triclinic CsTaSeTe₂ (space group P1̄) | ML-r²SCAN+rVV10 | electron effective mass m*: 1.26 m_0
tetragonal CsCaAs (space group P4/nmm) | ML-HSE06 with spin-orbit coupling where it matters, over all directions | electron effective mass m*: 0.32 m_0
MgIn2Se4 (space group P-42m) | ML-r²SCAN+rVV10 | electron effective mass m*: 0.182 m_0
tetragonal CuBe₃AlO₅ (space group P4/mmm) | ML-r²SCAN | electron effective mass m*: 0.68 m_0